Machine-learning estimates, not calculations

Within surrogate hybrid DFT (HSE06), substitutional Zn on the Al site next to substitutional Zn on the Al site in wurtzite aluminium nitride (P6<sub>3</sub>mc) is found to have a complex binding energy (Zn<sub>Al</sub><sup>-</sup> + Zn<sub>Al</sub><sup>-</sup> -> (Zn<sub>Al</sub>-Zn<sub>Al</sub>)<sup>2-</sup>, energy cost of separating the pair) of -0.6 eV. Within ML-predicted hybrid DFT (HSE06), an interstitial vanadium atom next to substitutional Be on the Al site in α-aluminum(III) oxide (R-3c) is found to have a complex binding energy (Be<sub>Al</sub><sup>-</sup> + vanadium<sub>i</sub><sup>3+</sup> -> (Be<sub>Al</sub>-vanadium<sub>i</sub>)<sup>2+</sup>, energy cost of separating the pair) of 2.54 eV. An O vacancy next to substitutional Sr on the In site in monoclinic indium gallium zinc oxide (P2/m) (ordered alloy phase) was studied in ML-estimated hybrid DFT (HSE06), where its complex binding energy (Sr<sub>In</sub><sup>-</sup> + V<sub>O</sub><sup>0</sup> -> (Sr<sub>In</sub>-V<sub>O</sub>)<sup>-</sup>, energy cost of separating the pair) equals 0.18 eV. Within ML-predicted hybrid DFT (HSE06), an interstitial N atom next to In at a substitutional site in diamond cubic elemental silicon (Fd-3m) is found to have a complex binding energy (n-type limit, E<sub>F</sub> = E<sub>c</sub>, energy cost of separating the pair) of 0.19 eV. Within ML-hybrid DFT (HSE06), an interstitial Be atom next to substitutional Nb on the B site in cubic boron nitride is found to have a complex binding energy (Nb<sub>B</sub><sup>-</sup> + Be<sub>i</sub><sup>0</sup> -> (Nb<sub>B</sub>-Be<sub>i</sub>)<sup>-</sup>, energy cost of separating the pair) of 2.53 eV. Within ML-estimated hybrid DFT (HSE06), an interstitial Ni atom next to substitutional B on the Hf site in orthorhombic hafnium(IV) oxide (Pca2<sub>1</sub>) is found to have a complex binding energy (E<sub>F</sub> = E<sub>v</sub> + E<sub>g</sub>/2, energy cost of separating the pair) of 1.77 eV. Within ML-hybrid DFT (HSE06), an interstitial Cu atom next to substitutional Y on the Ti site in anatase titanium(IV) oxide (I4<sub>1</sub>/amd) is found to have a complex binding energy (E<sub>F</sub> = E<sub>v</sub> + E<sub>g</sub>/2, energy cost of separating the pair) of 0.2 eV. An interstitial H atom next to substitutional Sc on the Si site in 4H-carborundum was studied in estimated hybrid DFT (HSE06), where its complex binding energy (neutral pair from neutral constituents, energy cost of separating the pair) equals 3.55 eV. Within surrogate hybrid DFT (HSE06), substitutional Si on the La site next to substitutional As on the Al site in rhombohedral perovskite lanthanum aluminium oxide is found to have a complex binding energy (p-type limit, E<sub>F</sub> = E<sub>v</sub>, energy cost of separating the pair) of 0.1 eV. Substitutional Zr on the In site next to substitutional O on the P site in zinc-blende indium monophosphide was studied in estimated hybrid DFT (HSE06), where its complex binding energy (O<sub>P</sub><sup>+</sup> + Zr<sub>In</sub><sup>+</sup> -> (O<sub>P</sub>-Zr<sub>In</sub>)<sup>2+</sup>, energy cost of separating the pair) equals -0.09 eV. Within surrogate hybrid DFT (HSE06), a Zn vacancy next to an O-on-Zn antisite defect in wurtzite zinc monoxide is found to have a complex binding energy (O<sub>Zn</sub><sup>2+</sup> + V<sub>Zn</sub><sup>0</sup> -> (O<sub>Zn</sub>-V<sub>Zn</sub>)<sup>2+</sup>, energy cost of separating the pair) of 1.37 eV. Te on P's site next to Zr on Ga's site in zinc-blende GaP (F-43m) was studied in surrogate hybrid DFT (HSE06), where its complex binding energy (Te<sub>P</sub><sup>+</sup> + Zr<sub>Ga</sub><sup>+</sup> -> (Te<sub>P</sub>-Zr<sub>Ga</sub>)<sup>2+</sup>, energy cost of separating the pair) equals -0.34 eV.